Approximate values from a learned model for materials that may not exist (not calculations).

When the (100) surface of CaMgHg14Te16 in F-43m is calculated with ML-r2SCAN+rVV10, the surface energy γ is 0.26 J m-2.
When tetragonal Sc4RuGa in P4/mmm is calculated with ML-r2SCAN meta-GGA, the formation enthalpy is -0.45 eV atom⁻¹.
When tetragonal YZr2VO8 in I-4 is calculated with ML-r2SCAN meta-GGA (remark: without LO-TO splitting), the top zone-centre optical mode is 802 1/cm.
When the (001) surface of Ca8Sb4H2O in I4/mmm (from the bulk band edges) is calculated with ML-r2SCAN+U, the ionization potential (IP) is 4.00 eV.
When cubic Sc2Cu6HgAs2S12 in Fd-3m (temperature: 300) is calculated with ML-r2SCAN+rVV10, the isotope-pure κph at T = 300 K, averaged over directions (BTE, r2SCAN) is 0.91 W m⁻¹ K⁻¹.
We ran ML-r2SCAN meta-GGA on the interface between AuLa and a-HfO2, interfacial oxygen 7 nm⁻² (remark: a learned potential made the glass; this method failed a lab check) and found that its effective metal work function is 3.72 eV.
We ran ML-r2SCAN meta-GGA on the (1 0 1) surface of monoclinic Y2TiNb3Pt14Rh4 in Pm and found that its surface energy γ is 2.04 J m-2.
When tetragonal TaNiRhZn in I-4m2 is calculated with ML-r2SCAN meta-GGA, the modulus of rigidity is 70 GPa.
When hexagonal AcBr3 in P63/m is calculated with ML-r2SCAN+rVV10 (remark: without LO-TO splitting), the top zone-centre optical mode is 153 1/cm.
When orthorhombic Ba3Ca2Mn9 in Immm is calculated with ML-r2SCAN meta-GGA, the ωp is 1.64 eV.
We ran ML-r2SCAN+rVV10 with HSE06 band edges on CuPN2(101) with a NbB2(11-20) overlayer (remark: this method failed a lab check) and found that its barrier height ΦBn is 2.01 eV.
When VB on top of Si(111) is calculated with ML-r2SCAN with HSE06 band edges (remark: this method failed a lab check), the barrier height ΦBn is 0.55 eV.
We ran ML-r2SCAN meta-GGA on BeCrGaAgAsSe4 in P21 (temperature: 300) and found that its isotope-pure κph at T = 300 K, averaged over directions (BTE, r2SCAN) is 2.49 W m⁻¹ K⁻¹.
We ran ML-r2SCAN+rVV10 on an Au(110)/tetragonal BaTiO3(100) junction (remark: this method failed a lab check) and found that its interface separation energy is 1.03 J m-2.
When a-Zr0.64Al0.26Hf0.05Y0.05Ox is calculated with ML-r2SCAN+rVV10 (remark: a learned potential made the glass), the ΔE_form is -3.58 eV atom⁻¹.
We ran ML-r2SCAN+rVV10 on PbI2 monolayer supported on Hf(0001) and found that its work of separation without relaxation is 2.65 J m-2.
When the (130) surface of Hf4RhN2 in Cmcm is calculated with an ML model of the study of adsorption in HSE06+D4 (starting from r2SCAN's structures), the ΔE_ads(NH3) at the HSE06-D4 level is -1.46 eV.
When a dilute Si solute in cubic Cu in Fm-3m is calculated with ML-r2SCAN meta-GGA, the dissolution energy from the elemental solute is -0.22 eV.
We ran ML-r2SCAN meta-GGA on the (310) surface of Hf2Si in I4/mcm and found that its electron work function is 3.93 eV.
We ran ML-r2SCAN+rVV10 on non-crystalline Al0.72Si0.28O1.19N0.3 (remark: a learned potential made the glass) and found that its ΔE_form is -2.72 eV atom⁻¹.
When PbMgTeO6 in C2/m is calculated with ML-r2SCAN+rVV10, the average electron effective mass is 0.32 m₀.
We ran ML-r2SCAN+rVV10 on trigonal Sn3GePb8Se12 in P3m1 and found that its modulus of rigidity is 24.1 GPa.
When tetragonal Na7BiSe2 in I4/mmm is calculated with ML-r2SCAN meta-GGA, the predicted VBM–CBM gap is 0.79 eV.
We ran an ML model of a learned potential on non-crystalline Ge16Si27Se57 (at.%) and found that its density ρ is 3.56 g cm⁻³.